# Predictions of a model fitted to DFT for known or invented materials

SrZnSbF (No. 129), temperature: 300 K by ML-r2SCAN meta-GGA -> isotopically pure lattice thermal conductivity 2.4 W/(m K)
NiBi3S4 (100) surface (No. 216) by ML-r2SCAN+rVV10 -> work function 4.2 eV
Ba2Mg6Sn2P3N13 (No. 8), temperature: 300 K by ML-r2SCAN meta-GGA -> isotopically pure lattice thermal conductivity 8 W/(m K)
tetragonal KAlF4 (001)/cubic BaSnO3 (100) stack by ML-r2SCAN+rVV10 with HSE06 band edges -> valence offset (film less substrate) -3.1 eV
Zn0.125Cd0.875S/Hg0.6875Mg0.3125S grown on GaAs(001) by ML-HSE06 with spin–orbit coupling (remark: this method failed a lab check) -> electron barrier from the first layer into the second -0.6 eV
non-crystalline Ge0.68Te0.32 by ML-r2SCAN+rVV10 (remark: a learned potential made the glass) -> density 5.4 g/cm³
Mg (0001)/Zr-terminated SrZrO3 (010) by ML-r2SCAN+rVV10 with HSE06 band edges -> electron barrier 0.9 eV
a-Fe0.43Co0.42B0.15 by ML-r2SCAN meta-GGA (remark: a learned potential made the glass; the modulus is about 15% above a fully relaxed glass's) -> Young's modulus 169 GPa
NbAsPt2 (100) surface (No. 123) by ML-r2SCAN meta-GGA -> work function 4.8 eV
La2CuMoAsSe8S (No. 62) by ML-r2SCAN+rVV10 (remark: without LO-TO splitting) -> highest zone-center phonon frequency 385 cm⁻¹
NiAg3 (No. 154) by ML-r2SCAN meta-GGA -> mean linear thermal expansion at 300 K 18 ppm/K
K3NpO4(OH)2 (No. 43) by ML-r2SCAN meta-GGA (remark: without LO-TO splitting) -> highest zone-center phonon frequency 3463 cm⁻¹